Surrogate-model predictions

formula  symmetry  system  functional  remark  result
β-Si3N4  -  Ti_Si-Zr_Si pair  ML-HSE06  shallow levels aren't counted  position of the -1/-2 level above the VBM 4.7 eV
4H-SiC  P63mc  vanadium (V, which isn't a vacancy) on Si's site next to interstitial Mn  ML-hybrid DFT (HSE06)  shallow levels aren't counted  charge-state transition level (2+/3+) referenced to the VBM 0.02 eV